{"compound": "Pnma Ca2Sn(001) on I41/a SrMoO4(001)", "method": "ML-r2SCAN+rVV10 with HSE06 band edges", "valence offset (film less substrate) [eV]": 5.0}
{"compound": "cubic Li2Te(110)/tetragonal LaOF(101) interface, coincidence cell 2", "method": "ML-r2SCAN+rVV10 with HSE06 band edges", "valence offset (film less substrate) [eV]": 2.4}
{"compound": "F-43m CdSe(100) on Pnnm FeAs2(101)", "method": "ML-r2SCAN+rVV10 with HSE06 band edges", "valence offset (film less substrate) [eV]": -0.7}
{"compound": "tetragonal BaWO4(101)/tetragonal Ga2Te5(100) interface", "method": "ML-r2SCAN+rVV10 with HSE06 band edges", "valence offset (film less substrate) [eV]": -1.0}
{"compound": "tetragonal KInTe2(110)/tetragonal AgInSe2(110) interface", "method": "ML-r2SCAN+rVV10 with HSE06 band edges", "valence offset (film less substrate) [eV]": 0.4}
{"compound": "P-AuBr(001)/orthorhombic RuAs2(010) interface", "method": "ML-r2SCAN+rVV10 with HSE06 band edges", "valence offset (film less substrate) [eV]": -0.2}
{"compound": "orthorhombic Ag5SbS4(010)/rhombohedral Bi2Se3(0001) interface", "method": "ML-r2SCAN+rVV10 with HSE06 band edges", "valence offset (film less substrate) [eV]": -0.4}
{"compound": "tetragonal MgF2(100)/orthorhombic Ca2Sn(100) interface", "method": "ML-r2SCAN+rVV10 with HSE06 band edges", "valence offset (film less substrate) [eV]": -7.2}
{"compound": "layered antiperovskite Na4OI2(001)/tetragonal PtS(110) interface", "method": "ML-r2SCAN+rVV10 with HSE06 band edges", "valence offset (film less substrate) [eV]": -0.8}
{"compound": "P3121 BeF2(10-11) on Fd-3m Si(110), fit 3", "method": "ML-r2SCAN+rVV10 with HSE06 band edges", "valence offset (film less substrate) [eV]": -6.9}
{"compound": "cubic Ge(100)/fluorite CaF2(111) interface", "method": "ML-r2SCAN+rVV10 with HSE06 band edges", "valence offset (film less substrate) [eV]": 5.8}
{"compound": "trigonal BaMg2Bi2(0001)/tetragonal Ga2AsP(100) [zincblende (110)] interface", "method": "ML-r2SCAN+rVV10 with HSE06 band edges", "valence offset (film less substrate) [eV]": 0.6}
{"compound": "tetragonal HfO2(001)/InSe(0001) [P63/mmc] interface", "method": "ML-r2SCAN+rVV10 with HSE06 band edges", "valence offset (film less substrate) [eV]": -3.1}
{"compound": "trigonal BaMg2P2(10-11)/hexagonal MoTe2(0001) interface", "method": "ML-r2SCAN+rVV10 with HSE06 band edges", "valence offset (film less substrate) [eV]": 0.6}
{"compound": "P42/mnm TiO2(110) on Cmcm CsCuO(010), fit 4", "method": "ML-r2SCAN+rVV10 with HSE06 band edges", "valence offset (film less substrate) [eV]": -2.5}
{"compound": "pyrochlore Ca2Ta2O7(110)/tetragonal BaMoO4(101) interface", "method": "ML-r2SCAN+rVV10 with HSE06 band edges", "valence offset (film less substrate) [eV]": 2.0}
{"compound": "Fm-3m MgSe(100) on P63mc CdSe(11-20)", "method": "ML-r2SCAN+rVV10 with HSE06 band edges", "valence offset (film less substrate) [eV]": 0.1}
{"compound": "zinc-blende BeTe(100)/hexagonal InGaO3(0001) interface", "method": "ML-r2SCAN+rVV10 with HSE06 band edges", "valence offset (film less substrate) [eV]": 3.4}
{"compound": "cubic Li2Te(111)/rhombohedral Al2O3(01-12) interface", "method": "ML-r2SCAN+rVV10 with HSE06 band edges", "valence offset (film less substrate) [eV]": 3.2}
{"compound": "I4/mmm Ca4Bi2O(001) on Fm-3m Li2Se(111), fit 4", "method": "ML-r2SCAN+rVV10 with HSE06 band edges", "valence offset (film less substrate) [eV]": 2.3}
{"compound": "orthorhombic Sr2Sn(001)/orthorhombic SrCO3(001) interface", "method": "ML-r2SCAN+rVV10 with HSE06 band edges", "valence offset (film less substrate) [eV]": 5.3}
{"compound": "PbFCl-type BaHCl(001)/trigonal SrMg2Bi2(0001) interface", "method": "ML-r2SCAN+rVV10 with HSE06 band edges", "valence offset (film less substrate) [eV]": -3.5}
{"compound": "tetragonal PbTiO3(100)/trigonal MgI2(0001) interface", "method": "ML-r2SCAN+rVV10 with HSE06 band edges", "valence offset (film less substrate) [eV]": 0.9}
{"compound": "P4/nmm BaZrN2(001) on R-3c TeO3(10-11)", "method": "ML-r2SCAN+rVV10 with HSE06 band edges", "valence offset (film less substrate) [eV]": 2.7}